* Fm-3m KBr(100) on Fm-3m Xe(100): ML-r2SCAN+rVV10 with HSE06 band edges valence offset (film less substrate) 1.50 eV
* AgLi5Zn3Te6 in P31m: ML-DFT (r2SCAN) static dielectric constant 10.8
* a-Ge₀.₀₈Te₀.₀₅Se₀.₈₇: ML-r2SCAN+D3 (remark: a learned potential made the glass) formation energy 0.03 eV/atom
* monoclinic lithium barium gallium selenide (LiBa₂GaSe₄) in P2₁/m, (0 0 1) facet, from the bulk band edges: ML-r2SCAN+rVV10 ionization energy 4.08 eV
* monoclinic MoY₂S₃O₃ in C2/c, Y–Mo exchange defect, charge: 0: ML-DFT (r2SCAN) energy to exchange two nearby atoms 3.60 eV
* InP₀.₉₃₇₅As₀.₀₆₂₅–Ga₀.₇₅In₀.₂₅As heterointerface, strained to InP (001): ML-HSE06 with spin–orbit coupling (remark: this method failed a lab check) electron barrier from the first layer into the second -0.23 eV
* ScWN2 in R-3m, (01-15) surface: ML-RPBE adsorption energy of N by RPBE -0.72 eV
* trigonal Sb₄RuO₁₂ in P-3m1: ML-r2SCAN+U and HSE06 electronic permittivity 4.42